Machine-learning estimates for possibly hypothetical materials (not calculations)

We ran ML-DFT-r2SCAN on an isolated Cu impurity in Y (space group P63/mmc) and found that its dissolution energy from the elemental solute is 0.48 eV.
We ran ML-HSE06+SOC on the interface of Ge0.1875Si0.8125 with InP0.9375As0.0625, (001) orientation, at the in-plane lattice constant of InP (remark: this method failed a lab check) and found that its valence band step from InAs0.0625P0.9375 to Si0.8125Ge0.1875 is 0.50 eV.
When amorphous As42Bi19Te39 is calculated with ML-r2SCAN+rVV10 (remark: a learned potential made the glass), the ΔE_form is 0.03 eV/atom.
We ran ML-HSE06, on the structure from r2SCAN+U on La2CoTeO6 (space group P21/c) and found that its ε∞ is 4.55.
When a (100)-oriented surface of intermetallic Ti6IrPt (space group Pm-3) is calculated with ML-DFT-r2SCAN, the work function φ is 3.78 eV.
We ran ML-r2SCAN+rVV10 with HSE06 band edges on Pm-3m ThTe(110) on F-43m BAs(110) (remark: this method failed a lab check) and found that its electron barrier height is 1.34 eV.
We ran ML-r2SCAN+rVV10 on Pt3Sn(111) on Ti-ended Ti2AlN(0001) (211 MAX structure) (remark: this method failed a lab check) and found that its separation work is 5.16 J/m2.
We ran ML-r2SCAN+rVV10 with HSE06 band edges on 1L MoSe2 supported on Ni(110) (remark: this method failed a lab check) and found that its electron barrier height is 0.78 eV.
When strontium magnesium oxide (Sr2Mg3O5) (space group P-1) is calculated with ML-DFT-r2SCAN, the electron band mass is 0.43 m₀.
We ran ML-r2SCAN+rVV10 on non-crystalline InSiAsSe (atomic ratio In:Si:As:Se = 5:12:41:42) (remark: a learned potential made the glass) and found that its ΔE_form is -0.15 eV/atom.
When a CdF2(111) (Fm-3m)/AgGaS2(110) (I-42d) junction is calculated with ML-r2SCAN+rVV10 (remark: this method failed a lab check), the ideal work of separation (W_sep) is 0.76 J/m2.
When barium indium fluoride (Ba2InF7) (space group Pc) is calculated with ML-DFT-r2SCAN, the bulk modulus is 59 GPa.
We ran ML-r2SCAN+rVV10 on Ba3Zr3Tl3O7 (space group R-3m) and found that its bulk modulus is 85 GPa.
We ran ML-DFT-r2SCAN on amorphous Y80Mg20 oxide (remark: a learned potential made the glass) and found that its low-frequency dielectric constant is 17.3.
When amorphous Mg80Co20 oxide is calculated with ML-r2SCAN+rVV10 (remark: a learned potential made the glass), the ΔE_form is -2.60 eV/atom.
We ran ML-DFT-HSE06 on a (111)-oriented surface of Mg21In19As32P (space group P1) (from the bulk band edges) and found that its ionisation energy is 5.28 eV.